# Surrogate-model predictions for possibly hypothetical materials (not simulated directly)

At the ML-r2SCAN with hybrid band edges level, the amorphous Ta₀.₆Y₀.₄O₂.₁/Si₃Ge interface (remark: a learned potential made the glass; this method failed a lab check) shows an electron barrier of 1.3 eV.
At the ML-r2SCAN with hybrid band edges level, the amorphous La₀.₉Sm₀.₁O₁.₅/4H-SiC interface (remark: a learned potential made the glass; this method failed a lab check; 4f levels left out) shows an electron barrier of 0.0 eV.
According to ML-r2SCAN with hybrid band edges, the amorphous Ti₀.₉Dy₀.₁O₁.₉₅/Ge interface (remark: a learned potential made the glass; this method failed a lab check; 4f levels left out) has an electron barrier of 1.2 eV.
At the ML-r2SCAN with hybrid band edges level, the amorphous Ho₀.₅Sr₀.₅O₁.₀₇N₀.₁₂/Si interface (remark: a learned potential made the glass; this method failed a lab check; 4f levels left out) shows an electron barrier of 1.0 eV.
According to ML-r2SCAN with hybrid band edges, the amorphous GeN₀.₁₉O₁.₇₁/Ge₇Sn interface (remark: a learned potential made the glass; this method failed a lab check) has an electron barrier of 1.6 eV.
According to ML-r2SCAN with hybrid band edges, the amorphous Al₀.₅Si₀.₅O₀.₃₉N₀.₉₁/1L MoSe₂ interface (remark: a learned potential made the glass; this method failed a lab check) has an electron barrier of 1.5 eV.
At the ML-r2SCAN with hybrid band edges level, amorphous Si0.6Al0.4O1.8 on GaSb (remark: a learned potential made the glass; this method failed a lab check) shows an electron barrier of 3.6 eV.
According to ML-r2SCAN with hybrid band edges, the amorphous Sm₀.₅B₀.₅O₁.₂₉N₀.₁₄/4H-SiC interface (remark: a learned potential made the glass; this method failed a lab check; 4f levels left out) has an electron barrier of 1.1 eV.
According to ML-r2SCAN with hybrid band edges, amorphous Ti0.7Sr0.3O1.7 on GaN (remark: a learned potential made the glass; this method failed a lab check) has an electron barrier of 1.2 eV.
According to ML-r2SCAN with hybrid band edges, amorphous Cr0.6Si0.4O1.7 on 4H-SiC (remark: a learned potential made the glass; this method failed a lab check) has an electron barrier of 0.9 eV.
At the ML-r2SCAN with hybrid band edges level, amorphous Hf0.8Nd0.2O1.9 on monolayer WS2 (remark: a learned potential made the glass; this method failed a lab check; 4f levels left out) shows an electron barrier of 2.4 eV.
At the ML-r2SCAN with hybrid band edges level, the amorphous Al₀.₆Be₀.₄O₁.₃/4H-SiC interface (remark: a learned potential made the glass; this method failed a lab check) shows an electron barrier of 1.3 eV.
At the ML-r2SCAN with hybrid band edges level, the amorphous CaTiO₃/1L MoSe₂ interface (remark: a learned potential made the glass; this method failed a lab check) shows an electron barrier of 2.1 eV.
According to ML-r2SCAN with hybrid band edges, the amorphous Sm₀.₈Hf₀.₂O₁.₆/Si interface (remark: a learned potential made the glass; this method failed a lab check; 4f levels left out) has an electron barrier of 1.6 eV.
According to ML-r2SCAN with hybrid band edges, amorphous Al2Sr2O5 on GaN (remark: a learned potential made the glass; this method failed a lab check) has an electron barrier of 2.0 eV.
According to ML-r2SCAN with hybrid band edges, the amorphous Zn₀.₉Al₀.₁O₁.₀₅/GaN interface (remark: a learned potential made the glass; this method failed a lab check) has an electron barrier of -0.4 eV.